Rough figures, taken from calculations and perturbed at random

Q: What does approximate HSE06 give for F on C's site next to Sc on Si's site in 4H-SiC in P63mc?
A: The complex binding energy (neutral defects, positive = bound) is 4.1 eV.

Q: What does approximate HSE06 give for the Ca–Cu complex (Ca(Hf)–Cu(i)) in monoclinic HfO2?
A: The complex binding energy (Ca(Hf)^{-1} + Cu(i)^{+2} -> (Ca(Hf)–Cu(i))^{+1}, positive = bound) is 1.44 eV.